These calculated values have been blurred a little, so none is exact

2H-WSe2 [P63/mmc], first-neighbour pair formed by an empty W lattice site and the Ta-on-W substitution
functional: approximate HSE06
stabilization energy of the pair in Ta_W(-1) + v_W(0) + h⁺ → Ta_W–v_W(0): 1.16 eV

beta-Ga2O3 [C2/m], S_O-V_O complex
functional: approximate HSE06
remark: S_O–v_O(+6) may not be converged; the host may rearrange around S_O–v_O(+6); S_O(+4) may not be converged; the host may rearrange around S_O(+4)
binding energy (attraction positive) for S_O(+4) + v_O(+2) → S_O–v_O(+6): -1.81 eV

bulk hexagonal BN, Be atom occupying a B site paired with a missing B atom
functional: approximate HSE06
remark: Be_B–v_B can rearrange into a lower defect; v_B can rearrange into a lower defect
binding energy of the -2 complex: -0.35 eV

4H-SiC, C on Si's site next to C on Si's site
functional: approximate HSE06
energy lowering upon pairing, C_Si(0) + C_Si(0) → C_Si–C_Si(0): 0.15 eV

SiGe, ordered as zinc blende (the real alloy is random), complex of one Ga atom in place of a host Si atom and As at a site normally held by Si at nearest-neighbour separation
functional: approximate HSE06
remark: As_Si–Ga_Si(0) can rearrange into a lower defect
fixed-charge binding energy for As_Si(+1) + Ga_Si(-1) → As_Si–Ga_Si(0): 0.1 eV

alpha-Al2O3, fluorine substituting for oxygen paired with hafnium on the aluminum site
functional: approximate HSE06
binding energy of the pair in charge state -2: 2.51 eV

wurtzite AlN, Mg-on-Al substitution and the Ge-on-Al substitution on neighbouring sites
functional: approximate HSE06
binding energy of the +1 complex: -0.4 eV

wurtzite ZnO, S on the O site paired with a Sn_Zn substitution
functional: approximate HSE06
energy gain upon S_O(0) + Sn_Zn(+1) + e⁻ → S_O–Sn_Zn(0): -0.51 eV

zinc-blende InP [F-43m], Sn-on-In substitution in the first coordination shell of substitutional N on the P site
functional: approximate HSE06
binding energy (positive if they attract) (N_P(0) + Sn_In(+1) + e⁻ → N_P–Sn_In(0)): -0.59 eV

cubic Sc2O3 [Ia-3], Si_Sc-V_O complex
functional: approximate HSE06
binding energy (positive if they attract) (Si_Sc(-1) + v_O(-1) + e⁻ → Si_Sc–v_O(-3)): 2.06 eV

wurtzite GaN, Mg_Ga-Li_i pair
functional: approximate HSE06
binding energy with pair and constituents neutral: 4.01 eV

rhombohedral LaAlO3 [R-3c], V_O-H_i complex
functional: approximate HSE06
remark: the atom fills the vacancy
binding energy (positive if they attract) (Fermi level at the conduction band's bottom): 1.71 eV

germanium, C_Ge-N_Ge complex
functional: approximate HSE06
binding energy of the pair in charge state -1: 0.2 eV

zinc-blende GaAs [F-43m], nearest-neighbor pair of Mg on the Ga site and substitutional Ga on the As sublattice
functional: approximate HSE06
fixed-charge binding energy for Ga_As(+1) + Mg_Ga(-1) + 3 h⁺ → Ga_As–Mg_Ga(+3): 0.86 eV

bixbyite Y2O3, Si on Y's site next to a vacancy of O
functional: approximate HSE06
E_B (neutral): 1.06 eV

periclase (MgO), Al at a site normally held by Mg as a nearest neighbour of Ti at a site normally held by Mg
functional: approximate HSE06
binding energy of the pair in charge state +1: -0.01 eV